Surrogate-model predictions for materials that may not exist (not first-principles results)

When the 4H-SiC(000$\bar{1}$)/V$_{3}$Ge interface is calculated with ML-r2SCAN with HSE06 band edges (remark: this method failed a lab check), the Schottky barrier height for electrons is 1.3 eV. We ran ML-r2SCAN with HSE06 band edges on ScAg4 on Si(111), with segregated Ga (remark: this method failed a lab check) and found that its Schottky barrier height for electrons is 0.4 eV. When the c-BN(001)/RhPb interface is calculated with ML-r2SCAN with HSE06 band edges (remark: this method failed a lab check), the Schottky barrier height for electrons is 3.4 eV. When TaCo3 on AlN(000-1) is calculated with ML-r2SCAN with HSE06 band edges (remark: this method failed a lab check), the Schottky barrier height for electrons is 2.5 eV. When the H-terminated diamond(001)/HfZn$_{2}$ interface is calculated with ML-r2SCAN with HSE06 band edges (remark: this method failed a lab check), the Schottky barrier height for electrons is 4.9 eV. We ran ML-r2SCAN with HSE06 band edges on the SiGe(001)/LaSi interface (remark: this method failed a lab check) and found that its Schottky barrier height for electrons is 0.4 eV. When the AlGaN$_{2}$(10$\bar{1}$0)/MoNi$_{3}$ interface is calculated with ML-r2SCAN with HSE06 band edges (remark: this method failed a lab check), the Schottky barrier height for electrons is 2.0 eV. We ran ML-r2SCAN with HSE06 band edges on the β-Ga$_{2}$O$_{3}$(001)/RhSb interface (remark: this method failed a lab check) and found that its Schottky barrier height for electrons is 1.1 eV. We ran ML-r2SCAN with HSE06 band edges on the InGaAs$_{2}$(001)/Pt$_{3}$Sn interface (remark: this method failed a lab check) and found that its Schottky barrier height for electrons is 0.0 eV. When the β-Ga$_{2}$O$_{3}$(100)/C$_{49}$-TiSi$_{2}$ interface is calculated with ML-r2SCAN with HSE06 band edges (remark: this method failed a lab check), the Schottky barrier height for electrons is 0.2 eV. When the Ge(110)/Hf$_{2}$Pd interface is calculated with ML-r2SCAN with HSE06 band edges (remark: this method failed a lab check), the Schottky barrier height for electrons is 0.5 eV. We ran ML-r2SCAN with HSE06 band edges on TiNi3 on AlSb(001) (remark: this method failed a lab check) and found that its Schottky barrier height for electrons is 1.0 eV.